At the ML-hybrid DFT (HSE06) level, a Co_Zn center in tetragonal CZSiS (I-42m, No. 121) (remark: further charges may be stable) shows a (−/0) level relative to the valence band maximum of 1.89 eV.
According to ML-r2SCAN with HSE06 band edges, Mn on Al's site in AgZn2AlS4 (I-42m) (remark: further charges may be stable) has a (−/0) level relative to the valence band maximum of 1.18 eV.